crystal	symmetry	theory	remark	result
RbHSO4	P2_1/c	ML-DFT-r2SCAN	without LO-TO splitting	highest optical phonon frequency at Γ 2991 1/cm
Ni(111) on LaInO3(001) (orthorhombic perovskite structure)	-	ML-r²SCAN+rVV10	this method failed a lab check	work of interfacial separation per unit area 1.9 J/m2